Estimated by a model fitted to DFT

Task: estimate the ML-estimated r2SCAN+rVV10 result for hexagonal PtSb (10-11) grown on hexagonal Pt2Ge (10-10).
Answer: work of interfacial separation 2.49 J/m2

Task: estimate the ML-estimated r2SCAN+rVV10 result for Ca (001) deposited on ZrN (001) (remark: this method has passed no lab check, and failed one on pairs that react).
Answer: work of separation (WoS) 1.3 J/m2

Q: What does ML-estimated r2SCAN+rVV10 give for Fm-3m Co(110) on P63/mcm Sc5Si3(10-10)?
A: The work of interfacial separation is 3.99 J/m2.

Q: What does ML-estimated r2SCAN+rVV10 give for cubic V3Sn (111) grown on trigonal CaO2H2 (0001) (remark: this method failed a lab check: work of separation)?
A: The work of interfacial separation is 0.9 J/m2.

Q: What does ML-estimated r2SCAN+rVV10 give for cubic LaSb (100) grown on triclinic HfZrO4 (001) [baddeleyite (001)] (remark: this method failed a lab check: work of separation)?
A: The work of interfacial separation is 0.94 J/m2.

Q: What does ML-estimated r2SCAN+rVV10 give for Cmcm CaTi2O4(001) on P63/mmc Er(0001)?
A: The work of interfacial separation is 2.54 J/m2.

Task: estimate the ML-estimated r2SCAN+rVV10 result for hexagonal WB2 (0001) grown on hexagonal MoTe2 (0001) (remark: this method failed a lab check: work of separation).
Answer: work of interfacial separation 1.8 J/m2

Q: What does ML-estimated r2SCAN+rVV10 give for orthorhombic Ru2Si (010) grown on orthorhombic TiSi (110)?
A: The work of interfacial separation is 3.69 J/m2.